Surrogate-model predictions

We ran surrogate r2SCAN+rVV10 on BaMoO3(100) grown on As2Te3(001) (remark: this method failed a lab check: work of separation) and found that its work of separation W_sep is 0.9 J/m2.

When P21/m Pt6Si5(001) on Fm-3m Ir(100) is calculated with surrogate r2SCAN+rVV10, the work of separation W_sep is 5.1 J/m2.